1. In3Ga5O12 (space group Ia-3d): ML-r²SCANh (remark: without LO-TO splitting) top optical phonon 800 cm⁻¹
2. amorphous Sn-doped Ga₂O₃ (21 cation % Sn): ML-r²SCAN+rVV10 (remark: a learned potential made the glass) Young's modulus 126 GPa
3. amorphous gallium-silicon-tellurium-sulfur (33 at.% Ga, 14 at.% Si, 19 at.% Te and 34 at.% S): an ML model of a learned potential density 3.66 g/cm³
4. monoclinic HgCrSO₆ (space group C2): ML-r2SCAN mean electron mass 6.8 electron masses